orthorhombic Ti3Ir4Al [Pmma, #51]; ML-r²SCAN; shear modulus 100 GPa
Ga0.9375In0.0625As/AlP interface (substrate: GaAs(001)); ML-HSE06 with spin–orbit coupling (remark: this method failed a lab check); CBO (second layer − the first layer) -0.3 eV
Cd(0001) coating on Zr-terminated CaZrO3(010); ML-r²SCAN+rVV10 with HSE06 band edges; electron injection barrier 2.0 eV
F-43m ZnS(100) on C2/m NbAs2(20-1); ML-r²SCAN+rVV10 (remark: this method failed a lab check); interfacial work of separation 1.1 J m⁻²
tetragonal TcGe2 [I4/mmm, #139], V_Ge migration, path: the easiest; ML-r²SCAN on a learned potential's paths; activation barrier for hopping 0.5 eV
triclinic La2Te2O9 [P-1, #2]; ML-r²SCANh (remark: without LO-TO splitting); highest-frequency Γ mode without LO–TO splitting 803 cm⁻¹
cubic Al8SbAs7 [F-43m, #216], iron substituting for aluminum; ML-r²SCAN with HSE06 band edges (remark: further charges may be stable); (0/−) level relative to the valence band maximum 1.0 eV
cubic Be27PoS26 [F-43m, #216]; ML-r²SCAN; r2SCAN electronic dielectric constant 5.1
TiO2(112) (I4_1/amd) on Al4C3(0001); ML-r²SCAN+rVV10 (remark: this method failed a lab check); interfacial work of separation 0.8 J m⁻²
cubic Rh3AlC [Pm-3m, #221]; ML-r²SCAN; compression modulus 253 GPa
Ca2YTaO6 [R-3]; ML-r²SCAN; m_h* 2.7 mₑ
monoclinic Ge4CS6 [Cc, #9]; ML-r²SCAN+rVV10; shear modulus 18 GPa